Hf5ZrN4 [C2/m], (001) surface; ML-r2SCAN+rVV10; work function φ 3.57 eV
barium copper fluoride BaCu2F8 [I422, no. 97]; ML-r2SCAN; effective mass of electrons 9.1 mₑ